Estimated by a model fitted to DFT

1. film of orthorhombic SrSn (001) on hexagonal Pt2B (0001): ML-predicted r2SCAN+rVV10 work of separation (WoS) 2.45 J/m2
2. P21/m MoTe2(001) on Fm-3m Au(110): ML-predicted r2SCAN+rVV10 work of separation (WoS) 1 J/m2
3. I-42d CuAlS2(101) on F-43m GaP(110): ML-predicted r2SCAN+rVV10 work of separation (WoS) 0.66 J/m2
4. tungsten dioxide (100)–cerium (111) interface: ML-predicted r2SCAN+rVV10 (remark: this method has passed no lab check, and failed one on pairs that react) interfacial cleavage energy 2.62 J/m2
5. film of orthorhombic vanadium monoboride (010) on spinel magnesium scandium sulfide (100): ML-predicted r2SCAN+rVV10 (remark: this method failed a lab check: work of separation) work of separation (WoS) 1.82 J/m2
6. film of rhombohedral Zr3O (10-11) on α-CdP2 (100): ML-predicted r2SCAN+rVV10 (remark: this method failed a lab check: work of separation) work of separation (WoS) 2.24 J/m2
7. film of MoSi2-type OsAl2 (001) on trigonal calcium iodide (0001): ML-predicted r2SCAN+rVV10 work of separation (WoS) 0.22 J/m2
8. film of hexagonal niobium gallium carbide (0001) on tetragonal molybdenum disilicide (110): ML-predicted r2SCAN+rVV10 work of separation (WoS) 5.1 J/m2
9. P-31m PbSb2O6(11-20) on P42/mnm MgF2(101): ML-predicted r2SCAN+rVV10 work of separation (WoS) 0.84 J/m2
10. film of fcc nickel (111) on tetragonal trinickel phosphide (101): ML-predicted r2SCAN+rVV10 work of separation (WoS) 3.8 J/m2
11. film of hexagonal zinc (0001) on hexagonal ruthenium (10-10): ML-predicted r2SCAN+rVV10 work of separation (WoS) 3.83 J/m2
12. I41/amd Sn(100) on P31c Ge3N4(10-10): ML-predicted r2SCAN+rVV10 (remark: this method failed a lab check: work of separation) work of separation (WoS) 1.85 J/m2
13. film of pyrochlore calcium pyrotantalate (100) on Ruddlesden-Popper Ba2ZrS4 (001): ML-predicted r2SCAN+rVV10 work of separation (WoS) 0.87 J/m2
14. I41/amd Sn(100) on Cmcm FeAl6(100): ML-predicted r2SCAN+rVV10 work of separation (WoS) 1.29 J/m2
15. film of titanium disilicide (001) [Cmcm] on orthorhombic palladium monogermanide (111): ML-predicted r2SCAN+rVV10 work of separation (WoS) 2.84 J/m2
16. film of hexagonal SrAs (10-10) on tetragonal barium peroxide (110): ML-predicted r2SCAN+rVV10 work of separation (WoS) 0.68 J/m2
17. film of δ-Ni2Si (001) on orthorhombic scandium aluminate (100): ML-predicted r2SCAN+rVV10 (remark: this method failed a lab check: work of separation) work of separation (WoS) 1.89 J/m2
18. nickel disilicide (111)–yttrium (0001) interface: ML-predicted r2SCAN+rVV10 (remark: this method has passed no lab check, and failed one on pairs that react) interfacial cleavage energy 3.03 J/m2
19. Pnma HfSi(110) on P-62m Pt2Ge(10-10): ML-predicted r2SCAN+rVV10 work of separation (WoS) 3.59 J/m2
20. I41/amd YPO4(100) on Cmcm CaSO4(001): ML-predicted r2SCAN+rVV10 work of separation (WoS) 0.62 J/m2
21. Mo-terminated molybdenum diboride (0001)–cobalt (0001) interface: ML-predicted r2SCAN+rVV10 (remark: this method has passed no lab check, and failed one on pairs that react) interfacial cleavage energy 4.9 J/m2
22. Pnnm PtGe2(101) on Fm-3m TiC(100): ML-predicted r2SCAN+rVV10 work of separation (WoS) 1.78 J/m2
23. strontium molybdate(IV) (110)–cerium (001) interface: ML-predicted r2SCAN+rVV10 (remark: this method has passed no lab check, and failed one on pairs that react) interfacial cleavage energy 2.89 J/m2
24. Im-3m K(110) on P4/mbm Ta3B2(100): ML-predicted r2SCAN+rVV10 work of separation (WoS) 0.93 J/m2